Machine-learning estimates, not calculations

| crystal | method | remark | interfacial work of separation [J/m2] |
|---|---|---|---|
| Nb₃Te(111)/SrMg₂N₂(0001) interface | ML-estimated r2SCAN+rVV10 | this method failed a lab check: work of separation | 2.5 |
| Cmcm NiB(010) on Fdd2 Ba3P4(100) | ML-estimated r2SCAN+rVV10 | this method failed a lab check: work of separation | 1.7 |
| Sn(110)/B(112̄0) interface | ML-estimated r2SCAN+rVV10 | this method failed a lab check: work of separation | 2.3 |
| YSb(100)/LiZn(111) interface | ML-estimated r2SCAN+rVV10 | - | 0.8 |
| YI₃(0001)/Tm₂O₂S(0001) interface | ML-estimated r2SCAN+rVV10 | - | 0.3 |
| YH₂(110)/TiAl(101) interface | ML-estimated r2SCAN+rVV10 | - | 2.1 |
| Pa-3 PdAs2(111) on R-3m Cs2O(0001) | ML-estimated r2SCAN+rVV10 | this method failed a lab check: work of separation | 0.5 |
| TiAl(101)/Sn-terminated Zr₂SnC(0001) (211 MAX structure) | ML-estimated r2SCAN+rVV10 | this method has passed no lab check, and failed one on pairs that react | 2.9 |
| Nb₃Ge(110)/In₂O₃(110) interface | ML-estimated r2SCAN+rVV10 | this method failed a lab check: work of separation | 3.7 |
| NiSb(101̄0)/Zr₃GeO₈(001) interface | ML-estimated r2SCAN+rVV10 | this method failed a lab check: work of separation | 0.4 |
| Ti₂O₃(011̄2)/K₂SO₄(100) interface | ML-estimated r2SCAN+rVV10 | this method failed a lab check: work of separation | 0.8 |
| VB(111)/BaTe₂(112) interface | ML-estimated r2SCAN+rVV10 | this method failed a lab check: work of separation | 1.5 |